## AsIn2LiOTe (P-4m2)
ML-HSE06 results
estimated band gap: 0.71 eV

## Ba4Ir2O12Sn (R-3m)
ML-HSE06 results
estimated band gap: 1.97 eV

## BCs2F6H (Cm)
ML-HSE06 results
estimated band gap: 9.02 eV

## K3NaMo2O6 (P-1)
ML-HSE06 results
estimated band gap: 2.07 eV

## gadolinium pyrosilicate (P4_12_12)
ML-GW (G0W0@r²SCAN) results
estimated band gap: 7.86 eV

## O6ThZr2 (Immm)
ML-HSE06 results
estimated band gap: 5.08 eV

## Ba2HoInTe5 (Cmc2_1)
ML-HSE06 results
remark: 4f levels left out
estimated band gap: 1.39 eV

## Ca2CoNPt (P4/mmm)
ML-HSE06 results
estimated band gap: 0.00 eV

## AsCa2Li3O6 (Fddd)
ML-HSE06 results
estimated band gap: 5.13 eV

## CuHg3O4 (P2_1/c)
ML-HSE06 results
estimated band gap: 2.20 eV

## MgOSSr (Cmcm)
ML-HSE06 results
estimated band gap: 4.16 eV

## CsF6MoZn (Imma)
ML-HSE06 results
estimated band gap: 3.82 eV

## KSe3SiTl (P2_1)
ML-HSE06 results
estimated band gap: 2.77 eV

## CaGa2O10RaSr5 (Fmmm)
ML-HSE06 results
estimated band gap: 4.89 eV

## LaNdRhIrO6 (Cm)
ML-HSE06 results
remark: 4f levels left out
estimated band gap: 1.96 eV

## MnS2Se2TaV (Cm)
ML-HSE06 results
estimated band gap: 0.73 eV

## As2HgNa4 (R-3m)
ML-G0W0 with spin-orbit coupling results
estimated band gap: 1.63 eV

## BaY2Se4 (Pnma)
ML-HSE06 results
estimated band gap: 2.20 eV

## HfGa2AgC12F29 (P-1)
ML-DD-RSH-CAM with spin-orbit coupling results
estimated band gap: 8.16 eV

## Ag16F48PtZn15 (I4/mmm)
ML-HSE06 results
estimated band gap: 2.26 eV

## Ca2Cu5O7 (P2/m)
ML-HSE06 results
estimated band gap: 2.89 eV

## CdRbSb (P6_3mc)
ML-DD-r²SCANH with spin-orbit coupling results
estimated band gap: 0.61 eV

## LiBe2BTeS3 (P-421c)
ML-HSE06 results
estimated band gap: 2.70 eV

## CaFI (P4/nmm)
ML-HSE06 results
estimated band gap: 5.08 eV

## CClNTe (R3m)
ML-HSE06 results
estimated band gap: 2.41 eV

## CsGeHgSe3 (C2/m)
ML-HSE06 results
estimated band gap: 2.12 eV

## Br4F2NbRb2 (C2/m)
ML-HSE06 results
estimated band gap: 2.53 eV

## Rb8Nb3Ta5S24 (C2/m)
ML-G0W0 with spin-orbit coupling results
estimated band gap: 2.17 eV

## CaGa2N4Si (I-42m)
ML-HSE06 results
estimated band gap: 3.56 eV

## SbScTe3 (Cmc2_1)
ML-DD-r²SCANH with spin-orbit coupling results
estimated band gap: 0.81 eV

## GeLa2LiO8V (C2/c)
ML-HSE06 results
estimated band gap: 4.96 eV

## K2BaHfO4 (P2/c)
ML-HSE06 results
estimated band gap: 4.82 eV